Compound	Functional	Remark	Density [g/cm³]
glassy 83SiO2–17B2O3 (mol%)	ML-r²SCAN+rVV10	a learned potential made the glass	2.1
glassy In51Se34Ti15	ML-r²SCAN+rVV10	a learned potential made the glass	5.9
amorphous Ge45Hf8Sb29Se18	ML-r²SCAN+rVV10	a learned potential made the glass	5.9
amorphous Ta68Ti32 oxide	ML-r²SCAN+rVV10	a learned potential made the glass	6.6
amorphous Ti62P26B12	ML-r2SCAN meta-GGA	a learned potential made the glass	4.5
melt-quenched amorphous Sb7In93	ML-r²SCAN+rVV10	a learned potential made the glass	6.5
amorphous W61Fe32Zr7	ML-r2SCAN meta-GGA	a learned potential made the glass	15.0
glassy 45.8B2O3–20.8Bi2O3–33.3TiO2 (mol%)	ML-r²SCAN+rVV10	a learned potential made the glass	4.7